Estimated by a model fitted to DFT

Calculations on Al(100) (Fm-3m)/CoPt(100) (P4/mmm) with ML-r2SCAN+rVV10 yield a work of separation of 4.58 J/m².

With ML-r2SCAN+rVV10, we obtain for V2AlC(0001) (P63/mmc)/LaNi2(111) (Fd-3m) a work of separation of 3.05 J/m².

Calculations on La(111) (Fm-3m)/Hf2Te(100) (C2/m) with ML-r2SCAN+rVV10 yield a work of separation of 1.89 J/m².

With ML-r2SCAN+rVV10, we obtain for FePt(101) (P4/mmm)/TaSi2(10-11) (P6422) a work of separation of 3.66 J/m².

With ML-r2SCAN+rVV10, we obtain for SrPd5(0001) (P6/mmm)/SrPd2(111) (Fd-3m) a work of separation of 2.85 J/m².

Calculations on ScRh3(111) (Pm-3m)/MoSe2(0001) (P63/mmc) with ML-r2SCAN+rVV10 (remark: this method failed a lab check: work of separation) yield a work of separation of 1.77 J/m².

With ML-r2SCAN+rVV10, we obtain for P6/mmm SrPd5(10-10) on P42/n Zr3Ge(100) a work of separation of 4.48 J/m².

Calculations on Im-3m W(111) on R-3m MoB2(10-14) with ML-r2SCAN+rVV10 yield a work of separation of 4.34 J/m².

With ML-r2SCAN+rVV10, we obtain for Cs(110) (Im-3m)/KErS2(10-14) (R-3m) (remark: this method failed a lab check: work of separation) a work of separation of 0.56 J/m².

Calculations on BAs(110) (F-43m)/AgCd2GaS4(100) (Pmn21) with ML-r2SCAN+rVV10 yield a work of separation of 0.7 J/m².

Calculations on Hf2Si(211) (I4/mcm)/NaInSe2(10-14) (R-3m) with ML-r2SCAN+rVV10 (remark: this method failed a lab check: work of separation) yield a work of separation of 1.7 J/m².

Calculations on LaSb(100) (Fm-3m)/ScSb(100) (Fm-3m) with ML-r2SCAN+rVV10 yield a work of separation of 0.75 J/m².

With ML-r2SCAN+rVV10, we obtain for Fe3Si(110) (Fm-3m)/VRh3(100) (Pm-3m) a work of separation of 5.13 J/m².

Calculations on La(001) on Li2O(111) with ML-r2SCAN+rVV10 (remark: this method failed a lab check: a work of adhesion's change between two substrates) yield a work of separation of 0.45 J/m².

Calculations on CoGa3(111) (P42/mnm)/WN(0001) (P-6m2) with ML-r2SCAN+rVV10 yield a work of separation of 4.33 J/m².

With ML-r2SCAN+rVV10, we obtain for Ge(100) (Fd-3m)/Ca3SnO(110) (Pm-3m) a work of separation of 1.38 J/m².